Output of a DFT surrogate:

1. tetragonal DyRh2B2C in I4/mmm, no. 139: ML-r2SCAN meta-GGA bulk modulus B 209 GPa